ML estimates:

With ML-r²SCAN with HSE06 band edges, we obtain for CaPb3 on β-Ga2O3(100) (remark: this method failed a lab check) an electron barrier height of 0.26 eV.

With ML-r²SCAN with HSE06 band edges, we obtain for Ni on β-Ga2O3(001) (remark: this method failed a lab check) an electron barrier height of 1.06 eV.

Calculations on PdGa/In2AsP(001) with ML-r²SCAN with HSE06 band edges (remark: this method failed a lab check) yield an electron barrier height of 0.06 eV.

Calculations on Ta2AlC/AlSb(001) with ML-r²SCAN with HSE06 band edges (remark: this method failed a lab check) yield an electron barrier height of 0.78 eV.

Calculations on Zr3In/AlGaN2(000-1) with ML-r²SCAN with HSE06 band edges (remark: this method failed a lab check) yield an electron barrier height of 0.80 eV.

Calculations on V3Sb/3C-SiC(110) with ML-r²SCAN with HSE06 band edges (remark: this method failed a lab check) yield an electron barrier height of 0.34 eV.

With ML-r²SCAN with HSE06 band edges, we obtain for MoAl5/β-Ga2O3(100) (remark: this method failed a lab check) an electron barrier height of -0.04 eV.

With ML-r²SCAN with HSE06 band edges, we obtain for NbNi3/GaN(0001) (remark: this method failed a lab check) an electron barrier height of 1.04 eV.

With ML-r²SCAN with HSE06 band edges, we obtain for PtBi2/6H-SiC(0001) (remark: this method failed a lab check) an electron barrier height of 1.29 eV.

With ML-r²SCAN with HSE06 band edges, we obtain for NiB/diamond(111) (remark: this method failed a lab check) an electron barrier height of 4.49 eV.

With ML-r²SCAN with HSE06 band edges, we obtain for HfSi on AlN(10-10) (remark: this method failed a lab check) an electron barrier height of 2.48 eV.

Calculations on TiS/AlGaN2(0001) with ML-r²SCAN with HSE06 band edges (remark: this method failed a lab check) yield an electron barrier height of 0.88 eV.

Calculations on HfIr3/6H-SiC(0001) with ML-r²SCAN with HSE06 band edges (remark: this method failed a lab check) yield an electron barrier height of 1.18 eV.

With ML-r²SCAN with HSE06 band edges, we obtain for FeB4/AlGaSb2(001) (remark: this method failed a lab check) an electron barrier height of 0.46 eV.

With ML-r²SCAN with HSE06 band edges, we obtain for TiNi2Ga/Si(111) (remark: this method failed a lab check) an electron barrier height of 0.38 eV.

Calculations on Zr3Cu4Si2 on 6H-SiC(000-1) with ML-r²SCAN with HSE06 band edges (remark: this method failed a lab check) yield an electron barrier height of 0.65 eV.

With ML-r²SCAN with HSE06 band edges, we obtain for ZrB2/CdZnTe2(001) (remark: this method failed a lab check) an electron barrier height of 0.70 eV.

Calculations on Cu2As/diamond(001) with ML-r²SCAN with HSE06 band edges (remark: this method failed a lab check) yield an electron barrier height of 4.45 eV.

With ML-r²SCAN with HSE06 band edges, we obtain for NbCrN/AlN(0001) (remark: this method failed a lab check) an electron barrier height of 2.95 eV.

Calculations on MoNi3/c-BN(110) with ML-r²SCAN with HSE06 band edges (remark: this method failed a lab check) yield an electron barrier height of 3.02 eV.

With ML-r²SCAN with HSE06 band edges, we obtain for ZrIr2/Ge(001) (remark: this method failed a lab check) an electron barrier height of 0.43 eV.

With ML-r²SCAN with HSE06 band edges, we obtain for Pd3Pb/Si(111) (remark: this method failed a lab check) an electron barrier height of 0.62 eV.

Calculations on PtTe2/InGaP2(001) with ML-r²SCAN with HSE06 band edges (remark: this method failed a lab check) yield an electron barrier height of 1.04 eV.

With ML-r²SCAN with HSE06 band edges, we obtain for ScRh3/Si(111), with Ba segregation (remark: this method failed a lab check) an electron barrier height of 0.51 eV.